Machine-learning estimates, not calculations

Formula; Symmetry; System; Theory; Remark; Result
2H-AlN; -; Mn-Sb pair (Mn_Al–Sb_Al); surrogate HSE06; shallow levels aren't counted; (0/−) charge transition level above the VBM 4.13 eV
alpha-quartz SiO₂; -; Nb-K pair (Nb_Si–Kᵢ); surrogate HSE06; shallow levels aren't counted; (+/0) charge transition level above the VBM 4.72 eV
monoclinic ZrO₂; #14; Ga-Co pair (Ga_Zr–Coᵢ); ML-estimated HSE06; shallow levels aren't counted; (2+/+) charge transition level above the VBM 1.56 eV
4H-SiC; P63mc; Ru on Si's site next to interstitial H; ML-estimated HSE06; shallow levels aren't counted; (2+/+) charge transition level above the VBM 0.41 eV
2H-WSe2; P63/mmc; Te on Se's site next to interstitial Cl; estimated HSE06; shallow levels aren't counted; (+/0) charge transition level above the VBM 1.09 eV
diamond cubic Si; -; P-Si pair (P_Si–Siᵢ); ML-predicted HSE06; shallow levels aren't counted; (3+/+) charge transition level above the VBM 0.03 eV
polar orthorhombic HfO₂; #29; Ti-Mn pair (Ti_Hf–Mnᵢ); ML-HSE06; shallow levels aren't counted; (2+/+) charge transition level above the VBM 2.76 eV
ordered Hf₀.₅Zr₀.₅O₂; #7; W-Fe pair (W_Hf–Feᵢ), compositionally ordered alloy; surrogate HSE06; shallow levels aren't counted; (4−/5−) charge transition level above the VBM 5.57 eV
wurtzite GaN; #186; Li-Fe pair (Li_Ga–Feᵢ); estimated HSE06; shallow levels aren't counted; (0/−) charge transition level above the VBM 2.08 eV
h-BN; P63/mmc; B on N's site next to Se on N's site; ML-estimated HSE06; shallow levels aren't counted; (+/0) charge transition level above the VBM 2.42 eV
alpha-Al₂O₃; -; Fe-Ta pair (Fe_Al–Ta_Al); estimated HSE06; shallow levels aren't counted; (2−/3−) charge transition level above the VBM 7.78 eV
hexagonal La₂O₃; -; Ni-Se pair (Ni_La–Se_O); ML-estimated HSE06; shallow levels aren't counted; (3+/+) charge transition level above the VBM 1.34 eV
zinc-blende InP; F-43m; vacancy of In next to interstitial Co; ML-predicted HSE06; shallow levels aren't counted; (2+/0) charge transition level above the VBM 0.02 eV
anatase TiO₂; -; Nb-S pair (Nb_Ti–S_O); ML-predicted HSE06; shallow levels aren't counted; (3+/+) charge transition level above the VBM 2.1 eV
monoclinic Ga₂O₃; -; Re-Zr pair (Re_Ga–Zr_Ga); ML-predicted HSE06; shallow levels aren't counted; (3+/2+) charge transition level above the VBM 2.15 eV
ZnGaInO₄; #10; Li-Mg pair (Li_Ga–Mg_In), compositionally ordered alloy; surrogate HSE06; shallow levels aren't counted; (0/−) charge transition level above the VBM 0.86 eV